Neural-network predictions for possibly hypothetical materials (not simulated directly)

We ran ML-r2SCAN on cubic LiSc$_{3}$Au$_{4}$ [Im$\bar{3}$m] and found that its bulk resistivity at room temperature is 29 μΩ-cm.
When single-layer α-In$_{2}$Se$_{3}$ (tetrahedral In down) in contact with ZrN(100) is calculated with ML-r2SCAN+rVV10 with HSE06 band edges (remark: this method failed a lab check), the electron barrier height is 0.0 eV.
We ran ML-DD-RSH-CAM on W on Ta's site in SnTa2O6 [C2/c] (remark: further charges may be stable) and found that its (+1/0) thermodynamic transition level above the valence band edge is 1.8 eV.
We ran ML-r2SCAN and r2SCAN+rVV10 on tetragonal Mg$_{4}$Be$_{3}$Zn$_{8}$CdTe$_{16}$ [I$\bar{4}$2m] and found that its static dielectric constant κ is 9.
We ran an ML model of the study of adsorption in HSE06 (starting from r2SCAN's structures) on the (21$\bar{3}$0) facet of hexagonal MgMnGe [P$\bar{6}$2m] and found that its ΔE_Cl* (HSE06) is -2.1 eV.
We ran ML-r2SCAN, quasi-harmonic to first order on orthorhombic Nd$_{3}$Ta$_{7}$Sb$_{2}$Se$_{5}$ [Imm2] and found that its direction-averaged linear expansion coefficient α$_{L}$(300 K) computed with the r2SCAN functional is 8 ×10⁻⁶ K⁻¹.
When AlGaN (87.5% Al)/In$_{0.3125}$Al$_{0.5625}$Ga$_{0.125}$N, (0001) orientation, at the in-plane lattice constant of GaN is calculated with ML-HSE06 with spin–orbit coupling (remark: this method failed a lab check), the ΔE$_{v}$ (Al$_{0.875}$Ga$_{0.125}$N relative to In$_{0.3125}$Al$_{0.5625}$Ga$_{0.125}$N) is -0.5 eV.
When monoclinic KMnOCl$_{4}$ [P2$_{1}$/c] is calculated with ML-HSE06, the estimated band gap is 2.0 eV.